crystal	symmetry	case	method	remark	result
ErAlAs	P63/mmc	(10-14) facet	ML-RPBE	-	adsorption energy of CH3 by RPBE 0.34 eV
stack of two LiSbO2 monolayers	-	-	ML-r²SCAN+rVV10	this method failed a lab check	work of separation 0.275 J/m²
BaC2N4H2	C2/c	-	ML-r²SCANh	-	electronic permittivity 2.93
K7Hg4TlTe4	P-43m	-	ML-r²SCAN, averaged at 300 K, over all directions	-	mean hole mass 1.14 mₑ
CaMnSiS4	I-4	-	ML-HSE06 hybrid DFT	-	estimated band gap 3.93 eV
CoAu2	I4/mcm	-	ML-r2SCAN meta-GGA	-	mean linear thermal expansion at 300 K 16.9 ppm/K
MgCd3Te4	Amm2	vanadium-for-Mg substitution	ML-HSE06 hybrid DFT	further charges may be stable	transition level above valence band (0/-1) 2.23 eV
Au (111)/MgGa2O4 (001) (spinel structure) interface	-	-	ML-r²SCAN+rVV10	this method failed a lab check	work of separation 0.73 J/m²
stack of two LaOI monolayers	-	-	ML-r²SCAN+rVV10	this method failed a lab check	work of separation 0.257 J/m²
Sb3Ru/a-Al2O3	-	-	ML-r2SCAN meta-GGA	a learned potential made the glass	unrelaxed work of separation 0.16 J/m²
TaGaSi4	Pmn21	Si migration by the interstitial mechanism, path: the easiest	ML-r²SCAN on a learned potential's paths	-	migration barrier 0.49 eV
CuAlTe2 (110)/Ag2GeS3 (010) interface	-	-	ML-r²SCAN+rVV10 with HSE06 band edges	-	valence offset (film less substrate) 0.58 eV